Estimated by a model fitted to DFT

Q: What does estimated r2SCAN+rVV10 give for the cubic TaIr$_3$(100)/trigonal barium antimonate (10$\bar{1}$2) interface (remark: this method failed a lab check: work of separation)?
A: The interfacial work of separation is 2.62 J/m2.

Task: estimate the estimated r2SCAN+rVV10 result for the α-Pt$_2$Si(112)/tetragonal Sr$_3$Ti$_2$O$_7$(001) interface (remark: this method failed a lab check: work of separation).
Answer: interfacial work of separation 1.15 J/m2

Task: estimate the estimated r2SCAN+rVV10 result for Fm-3m YP(100) on Pnnm FeP2(101) (remark: this method failed a lab check: work of separation).
Answer: interfacial work of separation 1.89 J/m2

Task: estimate the estimated r2SCAN+rVV10 result for the hexagonal zirconium(0001)/monoclinic tantalum diantimonide (10$\bar{1}$) interface.
Answer: interfacial work of separation 2.56 J/m2

Q: What does estimated r2SCAN+rVV10 give for the hexagonal technetium(0001)/tetragonal ditantalum boride (211) interface?
A: The interfacial work of separation is 5.47 J/m2.

Task: estimate the estimated r2SCAN+rVV10 result for the orthorhombic indium phosphate (011)/orthorhombic AlGaN$_2$(100) [wurtzite (11-20)] interface.
Answer: interfacial work of separation 1.5 J/m2

Task: estimate the estimated r2SCAN+rVV10 result for the rhombohedral indium fluoride (0001)/orthorhombic yttrium orthoaluminate (110) interface.
Answer: interfacial work of separation 1.43 J/m2

Task: estimate the estimated r2SCAN+rVV10 result for the rock-salt thorium monoselenide (100)/Heusler Co$_2$MnSn(111) interface.
Answer: interfacial work of separation 3.01 J/m2

Task: estimate the estimated r2SCAN+rVV10 result for the C15 NdMg$_2$(111)/hexagonal YGa$_2$(10$\bar{1}$1) interface.
Answer: interfacial work of separation 2.04 J/m2

Q: What does estimated r2SCAN+rVV10 give for the tetragonal praseodymium oxybromide (001)/δ-ZnCl$_2$(100) interface?
A: The interfacial work of separation is 0.3 J/m2.

Task: estimate the estimated r2SCAN+rVV10 result for the trigonal titanium diselenide (0001)/C15 HfMo$_2$(111) interface.
Answer: interfacial work of separation 2.39 J/m2

Task: estimate the estimated r2SCAN+rVV10 result for Fm-3m CdO(100) on P4mm BaTiO3(110).
Answer: interfacial work of separation 1.12 J/m2

Task: estimate the estimated r2SCAN+rVV10 result for the tetragonal titanium diantimonide (112)/hexagonal carbon(0001) interface.
Answer: interfacial work of separation 0.39 J/m2

Q: What does estimated r2SCAN+rVV10 give for the hexagonal hafnium diboride (10$\bar{1}$1)/rock-salt terbium monotelluride (100) interface?
A: The interfacial work of separation is 1.53 J/m2.

Task: estimate the estimated r2SCAN+rVV10 result for the monoclinic Nb$_2$Se$_3$(10$\bar{1}$)/hcp osmium(10$\bar{1}$0) interface.
Answer: interfacial work of separation 1.73 J/m2

Task: estimate the estimated r2SCAN+rVV10 result for the δ-NbN(100)/cubic BaMoO$_3$(100) interface.
Answer: interfacial work of separation 2.14 J/m2

Q: What does estimated r2SCAN+rVV10 give for the trigonal Co$_2$AlSi$_2$(0001)/α-Pt$_2$Si(112) interface?
A: The interfacial work of separation is 2.73 J/m2.

Q: What does estimated r2SCAN+rVV10 give for the WC-type zirconium monotelluride (10$\bar{1}$1)/hexagonal BaAg$_5$(11$\bar{2}$1) interface?
A: The interfacial work of separation is 1.68 J/m2.

Task: estimate the estimated r2SCAN+rVV10 result for the bcc lithium(110)/A15 Nb$_3$Au(110) interface.
Answer: interfacial work of separation 2.27 J/m2

Task: estimate the estimated r2SCAN+rVV10 result for the hexagonal niobium diselenide (0001)/trigonal AgScSe$_2$(10$\bar{1}$2) interface (remark: this method failed a lab check: work of separation).
Answer: interfacial work of separation 0.43 J/m2

Task: estimate the estimated r2SCAN+rVV10 result for the orthorhombic phosphorus pentoxide (100)/rhombohedral barium hexafluorostannate (01$\bar{1}$2) interface.
Answer: interfacial work of separation 0.54 J/m2

Task: estimate the estimated r2SCAN+rVV10 result for iron(110) bonded to hafnium disilicide (101) (C49 type) (remark: this method has passed no lab check, and failed one on pairs that react).
Answer: interfacial work of separation 4.37 J/m2

Task: estimate the estimated r2SCAN+rVV10 result for the orthorhombic nickel germanide (101)/orthorhombic silver thioarsenate (010) interface (remark: this method failed a lab check: work of separation).
Answer: interfacial work of separation 1.55 J/m2

Task: estimate the estimated r2SCAN+rVV10 result for Pmmn Cu3Al(021) on Cmcm Ca3VN3(010) (remark: this method failed a lab check: work of separation).
Answer: interfacial work of separation 1.44 J/m2